# Properties predicted by machine learning for known or invented materials

ML-r2SCAN run on Li4CaP3 (I4/mmm) finished: density of states at the Fermi energy = 0.15 per eV per atom
ML-r2SCAN run on BaAu4As12 (Im-3) finished: elastic stiffness constant C12 = 54 GPa
ML-r2SCAN run on BaYGe2 (C2/m) finished: v_t = 2.5 km s⁻¹
ML-r²SCAN+U run on Cu3(BO3)2 (P-62m) finished: calculated density = 4.1 g/cm^3
ML-r²SCAN+U+rVV10 run on ZrNi3Ge2O9 (R-3) finished: largest atom-resolved magnetic moment = 1.7 Bohr magnetons
ML-r2SCAN run on ErSb2 (P2_1/c) finished: Debye temperature from the mean phonon frequency = 206 K
ML-r2SCAN run on Ti3NP3 (P21/m) finished: optical reflectivity R at 633 nm = 48 %
ML-r2SCAN run on SrLa3Mg4 (P4/mmm) finished: ε_2 at 5 eV excluding the intraband (Drude) term = 3.5